Machine-learning estimates, not calculations

Bi2O2Te(101) (I4/mmm) on top of Nd2O3(0001) (P-3m1) by ML-predicted r²SCAN+rVV10 -> ideal work of separation (W_sep) 0.5 J/m²
SnSb2Te4(0001) (R-3m) on top of NaCl(110) (Fm-3m) by ML-predicted r²SCAN+rVV10 -> ideal work of separation (W_sep) 0.2 J/m²
FePt(001) (P4/mmm) on top of Pd(100) (Fm-3m) by ML-predicted r²SCAN+rVV10 -> ideal work of separation (W_sep) 5.5 J/m²
Ir(110) (Fm-3m) on top of FeAl6(100) (Cmcm) by ML-predicted r²SCAN+rVV10 -> ideal work of separation (W_sep) 5.5 J/m²
Fm-3m Ni(110) on I4/mcm Mo5Si3(101) by ML-predicted r²SCAN+rVV10 -> ideal work of separation (W_sep) 4.4 J/m²
ZrAl3(101) (I4/mmm) on top of TaN(10-10) (P-62m) by ML-predicted r²SCAN+rVV10 -> ideal work of separation (W_sep) 3.6 J/m²
PtTe2(0001) (P-3m1) on top of BeSe(111)A (F-43m) by ML-predicted r²SCAN+rVV10 (remark: this method failed a lab check: work of separation) -> ideal work of separation (W_sep) 0.4 J/m²
ScPd3(111) (Pm-3m) on top of Pd3Sn(100) (Pm-3m) by ML-predicted r²SCAN+rVV10 -> ideal work of separation (W_sep) 3.4 J/m²
MgAg(110) (Pm-3m) on top of YAg(111) (Pm-3m) by ML-predicted r²SCAN+rVV10 -> ideal work of separation (W_sep) 2.1 J/m²
AuSn(10-10) (P6_3/mmc) on top of CaF2(111) (Fm-3m) by ML-predicted r²SCAN+rVV10 (remark: this method failed a lab check: work of separation) -> ideal work of separation (W_sep) 0.3 J/m²
Nb(110) (Im-3m) on top of KCl(100) (Fm-3m) by ML-predicted r²SCAN+rVV10 (remark: this method failed a lab check: work of separation) -> ideal work of separation (W_sep) 0.4 J/m²
Co(0001) (P6_3/mmc) on top of NdTe(100) (Fm-3m) by ML-predicted r²SCAN+rVV10 -> ideal work of separation (W_sep) 2.1 J/m²